Estimates from a network trained on simulations for known or invented materials (not calculations).

Calculations on TiRbCsF6 (Pbcm) with ML-HSE06 hybrid DFT yield an ε_inf of 2.12.
With ML-r2SCAN meta-GGA, we obtain for the (011) surface of La2Al3 (Fdd2) a WF of 2.94 eV.
Calculations on BiMgO(PO4) (P63/m) with ML-r2SCAN meta-GGA yield a ΔEf of -2.33 eV per atom.
Calculations on Fm-3m Al(111) on P42/mnm MgSb2O6(101) with ML-r²SCAN+rVV10 with HSE06 band edges (remark: this method failed a lab check) yield a Schottky barrier height for electrons of -0.15 eV.
Calculations on the (3-2-12) surface plane of Al2Zn4B3Pd2 (R3) with ML-r2SCAN meta-GGA yield a H adsorption energy (r2SCAN) of -0.46 eV.
With ML-HSE06 hybrid DFT, we obtain for CsP3O8 (P-3) an ε_inf of 2.47.
With ML-r2SCAN meta-GGA, we obtain for Au3S2 (P-42_1m) a predicted band gap of 0.00 eV.
With ML-r2SCAN meta-GGA, we obtain for the (001) surface of CsLa2HO3 (Immm) (from the bulk band edges) an ionization potential of 2.59 eV.
Calculations on amorphous Ge26Te68As6 with ML-r2SCAN meta-GGA (remark: a learned potential made the glass) yield a static dielectric constant ε0 of 26.3.
Calculations on amorphous Si26Sn7In30S37 with ML-r²SCAN with HSE06's shift (remark: a learned potential made the glass; this method failed a lab check) yield a predicted Eg (Tauc) of 0.80 eV.
Calculations on the Cu(100)/InSe monolayer junction with ML-r²SCAN+rVV10 yield a rigid work of separation of 0.85 J/m^2.
With ML-r²SCAN+rVV10, we obtain for Ca(111) bonded to Bi2O3(−101) (bismite type) (remark: this method failed a lab check) a work of separation W_sep of 2.83 J/m^2.
Calculations on amorphous Cu40Ga35In25 oxide with ML-r2SCAN meta-GGA (remark: a learned potential made the glass) yield a static dielectric constant ε0 of 13.6.
Calculations on glassy silicon aluminum germanium oxide (Al/(Si+Al+Ge) = 0.42, Ge/(Si+Al+Ge) = 0.11) with ML-r²SCAN with HSE06's shift (remark: a learned potential made the glass; this method failed a lab check) yield a predicted Eg (Tauc) of 5.49 eV.
With ML-r2SCAN meta-GGA, we obtain for the (010) surface plane of PbZn8SrO10 (P-1) a γ_surf of 0.67 J/m^2.
With ML-HSE06 + spin-orbit coupling, we obtain for InAs0.8125P0.1875/In0.375Al0.625As on In0.375Al0.625As(001) (remark: this method failed a lab check) a band offset CBM(In0.375Al0.625As) − CBM(InAs0.8125P0.1875) of 0.81 eV.